# Estimates from a network trained on simulations (not simulated directly)

ML-r2SCAN+rVV10 run on CsHP2O6 (space group C2/c) finished: hole mass = 12 m₀
ML-r2SCAN+U run on Ca4H18Mn2NiO18Sr2 (space group No. 14) finished: hole mass = 28 m₀
ML-DFT-r2SCAN run on Zr5In2Ga3Cu3Bi2S15 (space group P3m1) finished: hole mass = 1.0 m₀
ML-r2SCAN+rVV10 run on AgTiVO5 (space group P-1) finished: hole mass = 6 m₀
ML-DFT-r2SCAN run on CoF21GeSi2Y2 (space group No. 22) finished: hole mass = 28 m₀
ML-r2SCAN+rVV10 run on GdScIn2S6 (space group Pmmn) finished: hole mass = 0.9 m₀
ML-DFT-r2SCAN run on BrNa3O16Sb4W3 (space group No. 155) finished: hole mass = 3 m₀
ML-DFT-r2SCAN run on BiCa4Co2GdO11 (space group No. 10) finished: hole mass = 1.8 m₀
ML-DFT-r2SCAN run on F2Ga2O4Sn (space group No. 62) finished: hole mass = 2.9 m₀
ML-DFT-r2SCAN run on Ca6Al2SnS6O19 (space group P21) finished: hole mass = 9 m₀
ML-r2SCAN+U+rVV10 run on Cl2CoGa2O3 (space group No. 2) finished: hole mass = 7 m₀
ML-DFT-r2SCAN run on GeO6Te2 (space group No. 14) finished: hole mass = 4 m₀